Learned estimates of DFT results for real and hypothetical materials (not calculations)

## Ag3Ni2Al3 (space group Cmcm)
ML-r2SCAN results
ħω_p: 5.40 eV

## La2Mg2Pt (space group Pnnm, orthorhombic), (101) surface plane
ML-r2SCAN results
work function φ: 2.87 eV

## CaCdSSe (space group Cm)
ML-r2SCAN results
ε_∞ (r2SCAN): 4.85

## BaCuScTe2Se (space group Cmcm, orthorhombic), zirconium substitutional on scandium
ML-HSE06 results
remark: further charges may be stable
transition level ε(0/-1) measured from the VBM: 1.24 eV

## CaAg2SnS4 (space group I222, orthorhombic)
ML-r2SCANh results
remark: without LO-TO splitting
highest Γ-point phonon frequency: 355 cm^-1

## Rb2NbReO3F7 (space group P21/c, monoclinic)
ML-HSE06 results
estimated band gap: 2.73 eV

## Bi2CoO4 (space group Fddd, orthorhombic), (100) surface plane
ML-RPBE results
hydrogen adsorption energy calculated with the RPBE functional: 0.15 eV

## Ba6Sc2W3O18 (space group R-3m), N on O's site
ML-r2SCAN with HSE06 band edges results
remark: further charges may be stable
transition level ε(+1/0) measured from the VBM: 1.38 eV

## SrVO3/Ge(111)
ML-r2SCAN results
interface energy per unit area: -0.10 J m-2

## Zr3In/β-Ga2O3(100)
ML-r2SCAN results
interface energy per unit area: -4.12 J m-2

## ZnTe/Hg0.1875Cd0.8125S0.875Se0.125 on InP(001)
ML-HSE06+SOC results
remark: this method failed a lab check
CBO (Hg0.1875Cd0.8125S0.875Se0.125 − ZnTe): -1.58 eV

## AlSb/AlAs1−xSbx (x = 0.875) heterojunction (substrate: InP(001))
ML-HSE06+SOC results
remark: this method failed a lab check
VBO (AlSb − AlAs0.125Sb0.875): 0.11 eV

## crystalline Zr3AlC4 on amorphous Al2O3
ML-r2SCAN results
remark: a learned potential made the glass
unrelaxed W_sep: 2.93 J m-2

## C16Cu17As3O4 (space group P-1)
ML-r2SCAN+rVV10 results
estimated band gap: 0.00 eV

## Na(110) coating on Ta2Si(101)
ML-r2SCAN+rVV10 results
remark: this method failed a lab check
W_sep: 1.36 J m-2

## Pb2BiCoS5 (space group Imm2)
ML-r2SCAN+rVV10 results
electron effective mass m*: 1.50 mₑ

## InxAl1−xAs (x = 0.375)/In0.4375Ga0.5625As0.4375P0.5625 heterojunction (substrate: InP(001))
ML-HSE06+SOC results
remark: this method failed a lab check
VBO (In0.375Al0.625As − In0.4375Ga0.5625As0.4375P0.5625): -0.19 eV

## glassy 52.7Y2O3·41.2SiO2·6.1ZrO2
ML-r2SCAN with HSE06's shift results
remark: a learned potential made the glass; this method failed a lab check
estimated optical band gap (Tauc): 5.72 eV

## RbZnF3 (space group Pm-3m, cubic)
ML-r2SCAN results
effective mass of holes: 1.64 mₑ

## CuSnAsS2 (space group Cmc21, orthorhombic), (110) surface plane
ML-r2SCAN results
ionization potential: 4.99 eV

## glassy Sb7Te29S64
an ML model of a learned potential results
ρ_mass: 3.74 g/cm³

## Rb2CaCdBr6 (space group Fm-3m, cubic), (110) surface plane
ML-r2SCAN+rVV10 results
surface energy per unit area: 0.31 J m-2

## Cs2PaBr2Cl4 (space group C2/m, monoclinic)
ML-r2SCAN+rVV10 results
incompressibility: 16.3 GPa

## ordered SnTe0.25Se0.75 (space group R3m, rhombohedral)
ML-r2SCAN+rVV10 results
lattice contribution to the thermal conductivity at 300 K (directional average, single isotope per element, r2SCAN + BTE): 1.22 W/m-K

## CuGa12O19 (space group P63/mmc)
ML-r2SCAN results
effective mass of holes: 12.0 mₑ

## Os3Te4Cl bilayer
ML-r2SCAN+rVV10 results
remark: this method failed a lab check
work of separation W_sep: 0.447 J m-2

## ZnCo3(P2O7)2 (space group P21/c), (010) surface, from the bulk band edges
ML-r2SCAN+U results
ionization potential: 7.05 eV

## ordered ErScGa0.25Al1.75O6 (space group P-1, triclinic)
ML-HSE06 results
total (electronic + ionic) dielectric constant: 18.5

## Nb4Cr3Ru (space group Pmmm, orthorhombic)
ML-r2SCAN results
ΔE_f: 0.00 eV per atom

## Cd4MnFe4Al6S20 (space group I-42m, tetragonal)
ML-r2SCAN results
remark: without LO-TO splitting
highest Γ-point phonon frequency: 451 cm^-1

## Co4Sc (space group I4/m, tetragonal)
ML-PBEsol results
electrical resistivity at 300 K: 16.8 micro-ohm cm

## NiFe3Sn4 (space group Cmce, orthorhombic)
ML-r2SCAN results
ΔE_f: 0.05 eV per atom